Learned estimates of DFT results for possibly hypothetical materials:

A (001)-oriented surface of Bi₄(C₂Se₆)₃ (P-1) (from the bulk band edges) was studied in ML-hybrid DFT (HSE06), where its ionization potential (IP) equals 5.9 eV. A (100)-oriented surface of Sr₂Ca₂Bi₂O (I4/mmm) (from the bulk band edges) was studied in ML-hybrid DFT (HSE06), where its ionization potential (IP) equals 3.6 eV. Within ML-DFT (r2SCAN), a (111)-oriented surface of BiSF (P4/nmm) (from the bulk band edges) is found to have an ionization potential (IP) of 5.8 eV. Within ML-r2SCAN+rVV10, a (100)-oriented surface of As₂OS₂ (C2/m) (from the bulk band edges) is found to have an ionization potential (IP) of 5.6 eV. A (011)-oriented surface of Cd₃V₂O₈ (cadmium orthovanadate) (Pm) (from the bulk band edges) was studied in ML-hybrid DFT (HSE06), where its ionization potential (IP) equals 7.9 eV. A (001)-oriented surface of Bi₃YS₆ (P2₁/m) (from the bulk band edges) was studied in ML-r2SCAN+rVV10, where its ionization potential (IP) equals 5.9 eV. A (100)-oriented surface of Pb₂V₅O₁₂ (P2/c) (from the bulk band edges) was studied in ML-DFT (r2SCAN), where its ionization potential (IP) equals 4.4 eV. Within ML-hybrid DFT (HSE06), a (100)-oriented surface of ZnFe₂S₄ (Ama2) (from the bulk band edges) is found to have an ionization potential (IP) of 7.0 eV. Within ML-hybrid DFT (HSE06), a (10-1)-oriented surface of double perovskite Ca₂InSbO₆ (from the bulk band edges) is found to have an ionization potential (IP) of 7.5 eV. A (101)-oriented surface of Mg₈Cd₃ZnS₁₂ (P1) (from the bulk band edges) was studied in ML-r2SCAN+rVV10, where its ionization potential (IP) equals 6.6 eV. Within ML-r2SCAN+rVV10, a (001)-oriented surface of B₂Se₂S (C2/m) (from the bulk band edges) is found to have an ionization potential (IP) of 5.6 eV. Within ML-hybrid DFT (HSE06), a (116)-oriented surface of GeTiO₄ (I-4m2) (from the bulk band edges) is found to have an ionization potential (IP) of 8.6 eV. A (001)-oriented surface of S₁₂H₁₂Br₃O₂Sb (P-1) (from the bulk band edges) was studied in ML-hybrid DFT (HSE06), where its ionization potential (IP) equals 6.5 eV. A (001)-oriented surface of HgZn₄BeTe₆ (P-42₁m) (from the bulk band edges) was studied in ML-hybrid DFT (HSE06), where its ionization potential (IP) equals 5.2 eV. Within ML-hybrid DFT (HSE06), a (110)-oriented surface of Cu₃TaTe₄ (copper tantalum telluride) (P-43m) (from the bulk band edges) is found to have an ionization potential (IP) of 4.8 eV. Within ML-DFT (r2SCAN), a (001)-oriented surface of C₄H₉N₇ (P2₁/m) (from the bulk band edges) is found to have an ionization potential (IP) of 6.3 eV. A (100)-oriented surface of Ba₄Ga₂Po₄Te₄Pb (I422) (from the bulk band edges) was studied in ML-DFT (r2SCAN), where its ionization potential (IP) equals 4.6 eV. Within ML-DFT (r2SCAN), a (102)-oriented surface of CoGeOSe (Pnma) (from the bulk band edges) is found to have an ionization potential (IP) of 5.4 eV. A (110)-oriented surface of Cs₂KAs (F-43m) (from the bulk band edges) was studied in ML-hybrid DFT (HSE06), where its ionization potential (IP) equals 2.2 eV. Within ML-r2SCAN+rVV10, the (001) surface of Ba2MgCl6 (P21/c) (from the bulk band edges) is found to have an ionization potential (IP) of 7.1 eV. Within ML-r2SCAN+rVV10, the (130) surface of Rb2SiAs2 (Ibam) (from the bulk band edges) is found to have an ionization potential (IP) of 2.3 eV. A (0001)-oriented surface of Y₆MgSi₂Se₁₄ (P3) (from the bulk band edges) was studied in ML-hybrid DFT (HSE06), where its ionization potential (IP) equals 6.1 eV. A (11-20)-oriented surface of YBi₃Te₂S₄ (P3m1) (from the bulk band edges) was studied in ML-r2SCAN+rVV10, where its ionization potential (IP) equals 5.2 eV. A (110)-oriented surface of Fe₂B₂O₅ (iron pyroborate) (P-1) (from the bulk band edges) was studied in ML-r2SCAN+U, where its ionization potential (IP) equals 5.1 eV.